Rough figures, taken from calculations and perturbed at random

According to approximate r2SCAN, He hopping between interstitial positions in hcp Ti in #194 has a migration energy (E$_{m}$) for three-dimensional transport of 0.2 eV.
At the approximate r2SCAN level, Be hopping between interstitial positions in cuprite Cu$_{2}$O in #224 (doubly positive) (remark: In r2SCAN a form with the displaced host atom further from the guest, or the host further rearranged, lies up to 0.1 eV below the lowest compact form; The lowest form's or the saddle's largest moves, in the smaller cell and then in HSE06, add up to over 0.8 Å, so HSE06's value is less sure) shows a migration energy (E$_{m}$) for three-dimensional transport of 0.27 eV.
According to approximate r2SCAN, Be hopping between interstitial positions in zincblende BN in #216 (doubly positive) has a migration energy (E$_{m}$) for three-dimensional transport of 2 eV.
At the approximate r2SCAN level, Ag hopping between interstitial positions in orthorhombic YF$_{3}$ in #62 (singly positive) shows a migration barrier E$_{m}$ in the [0 1 0] direction of 0.72 eV.
According to approximate r2SCAN, migration of the C$_\text{O}$–V$_\text{O}$ pair in zircon-type ZrSiO$_{4}$ in #141 (net charge 0) (remark: In r2SCAN a form with the empty site further from the guest, or the host further rearranged, lies up to 0.8 eV below the lowest compact form) has a migration barrier E$_{m}$ in the [1 0 0] direction of 1.49 eV.
At the approximate r2SCAN level, Si hopping between interstitial positions in zincblende ZnTe in #216 (net charge 0) shows a migration energy (E$_{m}$) for three-dimensional transport of 1.2 eV.
According to approximate r2SCAN, K hopping between interstitial positions in zincblende AlAs in #216 (singly positive) has a migration energy (E$_{m}$) for three-dimensional transport of 1.04 eV.
At the approximate r2SCAN level, Mg migration by the interstitial mechanism in ZrO2 in P21/c (monoclinic, charge +2) shows a migration energy (E$_{m}$) for three-dimensional transport of 1.78 eV.
According to approximate r2SCAN, migration of the In$_\text{Si}$–V$_\text{Si}$ pair in diamond-cubic Si in #227 (net charge 0, unpaired electrons: 1) has a migration energy (E$_{m}$) for three-dimensional transport of 1.72 eV.